compound	symmetry	system	functional	remark	acceptor ionization energy (0/-) [eV]
monoclinic Rb3Ce2YS6	C2/m	point defect v_{S}	ML-HSE06	further charges may be stable	2.79
tetragonal ordered MgSe0.2S0.8	I4/mmm	point defect P_{S}	ML-r²SCAN with HSE06 band edges	further charges may be stable	1.03
rhombohedral SrZnSbBr	R-3m	point defect O_{Br}	ML-r²SCAN+rVV10 with HSE06 band edges	further charges may be stable	0.02
tetragonal Al2SiTe	I-42d	point defect Fe_{Si}	ML-r²SCAN+rVV10 with HSE06 band edges	further charges may be stable	0.71
In2TeS2	I41md	Te vacancy	ML-r²SCAN+rVV10 with HSE06 band edges	further charges may be stable	1.92
orthorhombic NdSc7C2O8	Cmc21	point defect Pt_{C}	ML-HSE06	further charges may be stable; 4f levels left out	1.51
monoclinic K3Ge6Mo4N15	C2	point defect N_{i}	ML-HSE06	further charges may be stable	1.20
BiOBr	F222	O on Br's site	ML-r²SCAN+rVV10 with HSE06 band edges	further charges may be stable	0.98
cubic germanium nitride	Fd-3m	point defect v_{Ge}	ML-HSE06	further charges may be stable	1.64
monoclinic RbSrBi	P2/m	point defect Li_{Sr}	ML-r²SCAN with HSE06 band edges	further charges may be stable	0.39
YZnAsO	P4/nmm	Li on Zn's site	ML-HSE06	further charges may be stable	0.00
GaB2Sb3	Cc	Be on B's site	ML-r²SCAN with HSE06 band edges	further charges may be stable	0.00
cubic mercury selenide	F-43m	point defect Cu_{Hg}	ML-HSE06	further charges may be stable	0.15
tetragonal magnesium germanium phosphide	P-4m2	point defect Ge_{P}	ML-r²SCAN with HSE06 band edges	further charges may be stable	0.88
double perovskite ErNaCs2Cl6	-	substitutional Ho on the Na site	ML-r²SCAN+rVV10 with HSE06 band edges	further charges may be stable; 4f levels left out	6.61
GeSiO4	I41md	As on Si's site	ML-r²SCAN with HSE06 band edges	further charges may be stable	4.10
monoclinic ZnSnSbAs	Cc	point defect Fe_{Sn}	ML-DD-RSH-CAM	further charges may be stable	0.02
double perovskite Ba2CaTeO6	-	point defect As_{O}	ML-DD-RSH-CAM	further charges may be stable	4.51
MgCd11Ag14Ge7Se33	P213	Sb on Se's site	ML-DD-RSH-CAM	further charges may be stable	0.99
AgCrS2	P63/mmc	Cr vacancy	ML-r²SCAN+rVV10 with HSE06 band edges	further charges may be stable	0.84
Li2ZnGeTe3S	Cm	N on S's site	ML-HSE06	further charges may be stable	0.14
tetragonal ordered Ga0.5Al0.5N	P-4m2	point defect v_{N}	ML-DD-RSH-CAM	further charges may be stable	4.55
cubic beryllium carbide	Fm-3m	point defect Cu_{Be}	ML-r²SCAN with HSE06 band edges	further charges may be stable	0.11
rhombohedral Sr2CuO2Br	R-3m	point defect Sc_{Cu}	ML-HSE06	further charges may be stable	3.64
rhombohedral ordered Cd0.5Zn0.5Te	R3m	point defect N_{Te}	ML-HSE06	further charges may be stable	0.07
Ge3Si13	P1	Si vacancy	ML-HSE06	further charges may be stable	0.66
tetragonal Zn3BeS4	I-42m	point defect Mg_{Be}	ML-r²SCAN with HSE06 band edges	further charges may be stable	3.96
monoclinic Mg3Te2Se	Cc	point defect O_{Se}	ML-r²SCAN+rVV10 with HSE06 band edges	further charges may be stable	3.01
tetragonal AgMgPS4	I-4	point defect v_{Mg}	ML-DD-RSH-CAM	further charges may be stable	1.25
monoclinic iron arsenic sulfide	P21/c	point defect P_{S}	ML-r²SCAN with HSE06 band edges	further charges may be stable	0.54
trigonal Ba3P6O6N8	P-3	point defect C_{O}	ML-HSE06	further charges may be stable	2.74
trigonal SrCa2O3	P-3m1	point defect Fe_{Ca}	ML-r²SCAN with HSE06 band edges	further charges may be stable	4.43